Rough figures, taken from calculations and perturbed at random

[approximate HSE06] monoclinic hafnium dioxide [P2_1/c, no. 14], N–Ta complex (N(O)–Ta(Hf)): binding energy (positive if they attract) (Fermi level at the conduction band's bottom) = 0.05 eV
[approximate HSE06] rock-salt magnesia, Li–Sc complex (Li(Mg)–Sc(Mg)): binding energy (positive if they attract) (between neutral defects) = 6.94 eV
[approximate HSE06] corundum (aluminium oxide), Si–Y complex (Si(Al)–Y(Al)): binding energy (positive if they attract) (Fermi level at the valence band's top) = -0.42 eV
[approximate HSE06] diamond cubic silicon, Ge–Ni complex (Ge(Si)–Ni(i)) (remark: Ge_Si–Ni_i(0) is lower with its parts further apart): binding energy (positive if they attract) (Fermi level at mid-gap) = 0.16 eV
[approximate HSE06] β-gallia, F–Sn complex (F(O)–Sn(Ga)): binding energy (positive if they attract) (F_O(+1) + Sn_Ga(+1) → F_O–Sn_Ga(+2)) = -0.71 eV
[approximate HSE06] carbon [Fd-3m, no. 227], Ge–Ge complex (Ge(C)–Ge(C)): binding energy (positive if they attract) (Fermi level at the valence band's top) = -2.38 eV
[approximate HSE06] wurtzite aluminum nitride, N–N complex (N(i)–N(i)): binding energy (positive if they attract) (Fermi level at the valence band's top) = 0.99 eV
[approximate HSE06] B4 zinc(II) oxide, Mg–N complex (Mg(Zn)–N(O)) (remark: the host may rearrange around Mg_Zn–N_O(+3); the host may rearrange around N_O(+3)): binding energy (positive if they attract) (Mg_Zn(0) + N_O(+3) → Mg_Zn–N_O(+3)) = 0.12 eV
[approximate HSE06] alpha-quartz silicon dioxide, C–C complex (C(O)–C(O)): binding energy (positive if they attract) (between neutral defects) = 4.73 eV
[approximate HSE06] C-type yttrium(III) oxide, Ca–N complex (Ca(Y)–N(O)): binding energy (positive if they attract) (Ca_Y(-1) + N_O(+2) → Ca_Y–N_O(+1)) = 0.59 eV
[approximate HSE06] hafnium orthosilicate [I4_1/amd, no. 141], Y–H complex (Y(Hf)–H(i)): binding energy (positive if they attract) (Y_Hf(-1) + H_i(+1) → Y_Hf–H_i(0)) = 0.69 eV
[approximate HSE06] zinc-blende SiGe [F-43m], As on Si's site next to P on Ge's site, an ordered alloy (remark: As_Si–P_Ge can rearrange into a lower defect): binding energy (positive if they attract) (As_Si(+1) + P_Ge(+1) + 2 e⁻ → As_Si–P_Ge(0)) = 0.94 eV
[approximate HSE06] ZB indium(III) phosphide, Mg–Sn complex (Mg(In)–Sn(In)): binding energy (positive if they attract) (Mg_In(-1) + Sn_In(+1) → Mg_In–Sn_In(0)) = 0.16 eV
[approximate HSE06] bixbyite scandium(III) oxide, F–Si complex (F(O)–Si(Sc)): binding energy (positive if they attract) (F_O(+1) + Si_Sc(+1) → F_O–Si_Sc(+2)) = 0.48 eV
[approximate HSE06] zinc telluride [F-43m, no. 216], Cl–Cl complex (Cl(Te)–Cl(Te)) (remark: the host may rearrange around Cl_Te–Cl_Te(0)): binding energy (positive if they attract) (between neutral defects) = 1.52 eV
[approximate HSE06] wurtzite GaN [P63mc], Al on Ga's site next to Be on Ga's site: binding energy (positive if they attract) (between neutral defects) = 0.08 eV
[approximate HSE06] IGZO [P2/m, no. 10], Ga–vacancy complex (Ga(Zn)–Vac(O)), an ordered alloy: binding energy (positive if they attract) (between neutral defects) = -0.14 eV
[approximate HSE06] cubic indium sesquioxide, N–Zn complex (N(O)–Zn(In)): binding energy (positive if they attract) (N_O(+4) + Zn_In(0) → N_O–Zn_In(+4)) = 3.37 eV
[approximate HSE06] monoclinic zirconium oxide, F–vacancy complex (F(O)–Vac(Zr)) (remark: F_O–v_Zr can rearrange into a lower defect; v_Zr can rearrange into a lower defect): binding energy (positive if they attract) (F_O(+1) + v_Zr(-4) → F_O–v_Zr(-3)) = 1.28 eV
[approximate HSE06] sinoite (disilicon dinitride oxide), B–B complex (B(Si)–B(Si)): binding energy (positive if they attract) (B_Si(-1) + B_Si(-1) → B_Si–B_Si(-2)) = -0.55 eV
[approximate HSE06] diamond-cubic germanium [Fd-3m, no. 227], H–H complex (H(i)–H(i)): binding energy (positive if they attract) (H_i(-1) + H_i(+1) → H_i–H_i(0)) = 1.87 eV
[approximate HSE06] wurtzite beryllia [P6_3mc, no. 186], B–Li complex (B(Be)–Li(Be)): binding energy (positive if they attract) (Fermi level at mid-gap) = 0.77 eV
[approximate HSE06] 3C-SiC [F-43m], P on Si's site next to interstitial H: binding energy (positive if they attract) (P_Si(+1) + H_i(-1) → P_Si–H_i(0)) = 0.29 eV
[approximate HSE06] alpha-stannous oxide [P4/nmm, no. 129], Na–vacancy complex (Na(Sn)–Vac(O)): binding energy (positive if they attract) (Fermi level at mid-gap) = 0.73 eV